Surrogate-model predictions

According to ML-estimated r2SCAN+rVV10, Fm3̄m NdTe(100) grown on P6₃/mmc LiO(101̄2) (remark: this method failed a lab check: work of separation) has a work of separation of 3.13 J/m². At the ML-estimated r2SCAN+rVV10 level, P6₃/m Sr₃GaN₃(0001) grown on P6₃mc ZnO(112̄0) shows a work of separation of 1.75 J/m². At the ML-estimated r2SCAN+rVV10 level, Pm3̄n V₃Si(111) grown on P6₃/mmc BN(0001) (remark: this method failed a lab check: work of separation) shows a work of separation of 0.97 J/m². According to ML-estimated r2SCAN+rVV10, Fm3̄m TaN(100) grown on Im3̄m Cs(100) has a work of separation of 0.44 J/m². According to ML-estimated r2SCAN+rVV10, Fd-3m CoCr2O4(110) on P213 ZrOS(110) has a work of separation of 1.93 J/m². According to ML-estimated r2SCAN+rVV10, Fm3̄m Rh(110) grown on Fm3̄m YB₁₂(111) has a work of separation of 5.38 J/m². At the ML-estimated r2SCAN+rVV10 level, Pa3̄ RuTe₂(110) grown on Fm3̄m CdF₂(110) shows a work of separation of 0.72 J/m². According to ML-estimated r2SCAN+rVV10, Fm3̄m YB₁₂(100) grown on Pm3̄m NdHg(110) has a work of separation of 2.63 J/m². According to ML-estimated r2SCAN+rVV10, P4₂/mnm MoO₂(001) grown on Fm3̄m SrS(100) (remark: this method failed a lab check: work of separation) has a work of separation of 0.88 J/m². At the ML-estimated r2SCAN+rVV10 level, Fm3̄m Pt(100) grown on Im3̄m Ta(110) shows a work of separation of 6.78 J/m². According to ML-estimated r2SCAN+rVV10, P4/mmm TiAl(001) grown on P6/mmm TaB₂(101̄2) has a work of separation of 5.55 J/m². At the ML-estimated r2SCAN+rVV10 level, Fd-3m MgCu2(100) on F-43m NiMnSb(111) shows a work of separation of 2.79 J/m². According to ML-estimated r2SCAN+rVV10, P4̄m2 InGaAs₂(100) [zincblende (110)] grown on Pna2₁ ZnCl₂(010) has a work of separation of 0.63 J/m². According to ML-estimated r2SCAN+rVV10, R-3c NdAlO3(11-20) on R-3m B6P(10-11) has a work of separation of 2.32 J/m². According to ML-estimated r2SCAN+rVV10, Im3̄m Mo(110) grown on P4̄m2 AlGaAs₂(112) [zincblende (110)] (remark: this method failed a lab check: work of separation) has a work of separation of 2.71 J/m². According to ML-estimated r2SCAN+rVV10, Fm3̄m Cu(111) grown on P6₃/mmc Ti(101̄0) has a work of separation of 3.8 J/m².